A fitted model's guesses:

intermetallic HfRh₃Ga₂ (P3̄m1) by ML-r2SCAN meta-GGA => plasma frequency 3.5 eV
BiAuTe2 (R-3m), Au and Bi on each other's sites, charge: 0 by ML-r2SCAN meta-GGA => energy to exchange two nearby atoms 1.1 eV